Machine-learning estimates, not calculations

When P42/mnm RuO2(100) on Cmcm BaPd(010) is calculated with ML-predicted r2SCAN+rVV10, the interface separation energy is 2.2 J m-2. We ran ML-predicted r2SCAN+rVV10 on rhombohedral TlBiTe2(0001) covered by hexagonal MgB2(0001) (remark: this method failed a lab check: work of separation) and found that its interface separation energy is 0.7 J m-2. When CsCl-type LiTl(100) covered by cubic TaC(100) is calculated with ML-predicted r2SCAN+rVV10, the interface separation energy is 1.4 J m-2. We ran ML-predicted r2SCAN+rVV10 on orthorhombic Pd3S(001) covered by L12 NbIr3(100) and found that its interface separation energy is 3.9 J m-2. We ran ML-predicted r2SCAN+rVV10 on cubic LaZn(110) covered by orthorhombic YGe(010) and found that its interface separation energy is 1.9 J m-2. When P-62m Pt2Ge(10-10) on P-31c Ti6O(10-10) is calculated with ML-predicted r2SCAN+rVV10, the interface separation energy is 5.2 J m-2. When tetragonal AgInSe2(101) covered by cubic NbRuSb(110) is calculated with ML-predicted r2SCAN+rVV10, the interface separation energy is 1.7 J m-2. We ran ML-predicted r2SCAN+rVV10 on cubic RbCaF3(100) covered by cubic ScNiSb(100) and found that its interface separation energy is 1 J m-2. When hexagonal Ru(0001) covered by α-Ga(001) is calculated with ML-predicted r2SCAN+rVV10, the interface separation energy is 3.5 J m-2. We ran ML-predicted r2SCAN+rVV10 on antiperovskite Sr3BiN(110) covered by fluorite CaF2(110) and found that its interface separation energy is 0.7 J m-2. When WC-type MoP(10-11) covered by cubic RuAl(100) is calculated with ML-predicted r2SCAN+rVV10, the interface separation energy is 5.1 J m-2. We ran ML-predicted r2SCAN+rVV10 on cubic BaSnO3(110) covered by cubic FeRh(110) (remark: this method failed a lab check: work of separation) and found that its interface separation energy is 2.3 J m-2.